Neural-network predictions (not first-principles results).

We ran ML-DFT-HSE06 on Tl9YTe6 in I4/m, no. 87 and found that its high-frequency relative permittivity is 15.